Estimated by a model fitted to DFT

Task: estimate the ML-predicted r²SCAN+rVV10 result for cubic MgAu(110) on top of trigonal HfTe2(0001).
Answer: ideal work of separation 0.68 J m⁻²

Task: estimate the ML-predicted r²SCAN+rVV10 result for R-3m Pt3Te4(0001) on Pm-3m ScAl3(111).
Answer: ideal work of separation 1.08 J m⁻²